Estimated by a model fitted to DFT

Formula  Symmetry  System  Theory  Pairing energy for neutral defects (energy released on pairing) [eV]
MgO  Fm-3m  Be on Mg's site next to a vacancy of Mg  ML-HSE  0.95